Please note that all values here are machine-learned estimates of the indicated method's results, not actual calculations or measurements. Some random noise has been added.

Modelling the Cu/Si(110) interface with an interstitial Ni atom (remark: an idealized interface) with ML-r²SCAN, one finds that the segregation energy (minimum dopant energy over interface sites minus its energy within the semiconductor) is -1.4 eV.
Going by ML-r²SCAN, the segregation energy (best interface site versus semiconductor bulk, negative values favour pile-up) for the Mo (bcc)/Si(110) interface with an interstitial Pt atom (remark: an idealized interface) should be about -2.4 eV.
For the segregation energy (dopant energy at the best interface site minus that inside the semiconductor) of interstitial Hf at the interface between Zr5Ge3 and Si(100) (remark: an idealized interface), ML-r²SCAN yields about -3.8 eV.
Evaluating the minimum segregation energy (interface minus semiconductor interior, at the most favourable site) for the Pd_i defect at the interface of Ge(100) with an overlayer of NiSi (remark: an idealized interface) with ML-r²SCAN gives about -2.0 eV.
Next is the LaSn3/Si(100) interface with one Cr atom in an interstitial position (remark: an idealized interface), where ML-r²SCAN puts the interface segregation energy (lowest-energy interface site minus semiconductor bulk site) at -0.98 eV.
Density functional theory with ML-r²SCAN puts the segregation energy (minimum dopant energy over interface sites minus its energy within the semiconductor) for Cu on Ge(110) with Te occupying one Ge site at the interface (remark: an idealized interface) at -2.23 eV.
